Surrogate-model predictions for materials that may not exist.

formula  symmetry  system  functional  remark  result
In6Fe2NiSb3P6  No. 3  -  ML-r2SCAN+rVV10  -  tensile modulus 98 GPa
YCd4Ag  No. 51  -  ML-r²SCAN  -  plasmonic FOM (−Re ε/Im ε) at 633 nm 0.41
ordered Mg0.5Cd0.5S  No. 122  -  ML-r²SCAN  -  average LO phonon energy 41.0 meV
Sc6NiAg5  No. 71  -  ML-r²SCAN  -  volume-normalized absorption cross section of a small nanosphere in water (700–1350 nm) 10.4 μm²/μm³
CuRuRhPt  No. 119  -  ML-r²SCAN  -  spin polarization of the density of states at the Fermi level 1 %
K5Gd3Y2Cu10F40  No. 97  -  ML-r2SCAN+U  -  predicted smallest direct gap 2.69 eV
C6H4Sb10Se2Zn  No. 15  -  ML-r2SCAN+rVV10  -  longitudinal elastic wave velocity (vl) 2.93 km/s
MnGe2F6  No. 15  -  ML-r2SCAN+U  -  m*_DOS (electrons) 1.37 m0
lanthanum oxide (01-11) [P-3m1] with a palladium monogermanide (011) [Pnma] overlayer  -  -  ML-r2SCAN+rVV10 with HSE06 band edges  this method failed a lab check  hole barrier height 2.97 eV
Sr6Mg2Ge3N9  No. 52  temperature: 300 K  ML-r²SCAN  -  heat capacity at constant volume (Cv) 2.07 MJ/(m³ K)
Ba7Ti12S23  P21/m  -  ML-r²SCAN  -  density 4.02 g/cc
PtBe12  No. 139  -  ML-r²SCAN  -  imaginary part of the dielectric constant due to interband transitions at 5 eV 11.5
Ag2In2TiS4  No. 132  -  ML-HSE06  -  electronic polarizability αe 35.8 Å³ per formula unit
Hg2CdS3  Cmc21  (311) surface  ML-r²SCAN  -  predicted surface band gap 0.38 eV
ZnSi3Al4  No. 53  -  ML-r²SCAN  -  R(633 nm) 65.2 %
Hf14Zr2Cu7AgMo8  P3m1  -  ML-r²SCAN  -  g(EF) 0.73 per eV per atom
Eu2BN2Br  No. 166  -  ML-r²SCAN  -  electron mass parallel to the c-axis 0.57 m0
CrF4  Fdd2  -  ML-r²SCAN  -  elastic modulus c66 24.8 GPa
BaCuSb5PdPt5  No. 115  -  ML-r2SCAN+rVV10  -  total density of states (TDOS) at EF 0.426 per eV per atom
LaSrIO6  P312  -  ML-r²SCAN  -  predicted lowest direct energy gap with spin–orbit effects 3.40 eV
Li4Ti3O8  P-62m  -  ML-r2SCAN+U shifted to the HSE06 gap  -  refractive index n in the crystallographic c direction at λ = 589 nm 2.09
PtInNpO6  P42nm  at 300 K  ML-r²SCAN  -  κL,c 15.4 W/mK
LaCaTe  No. 129  (100) slab  ML-r2SCAN+rVV10  -  direction-averaged surface stress (tensile positive) 0.58 N/m
K2NaGaF6  R-3m  -  ML-r²SCAN  -  polaronic binding energy of a conduction electron 218 meV